Output of a DFT surrogate for materials that may not exist (not calculations):

ML-r2SCAN run on ZrTa₃Mn₈ (space group Cm, no. 8) finished: universal anisotropy = 0.051
ML-r2SCAN+rVV10 run on Ca₂Zn₂Sb₃ (space group C2/m, no. 12) finished: universal anisotropy = 0.40
ML-r2SCAN run on La₄Y₄Al₂Ir (space group I4mm, no. 107) finished: universal anisotropy = 0.46
ML-r2SCAN+rVV10 run on Hf₃Sn₂ (space group R3̄m, no. 166) finished: universal anisotropy = 1.26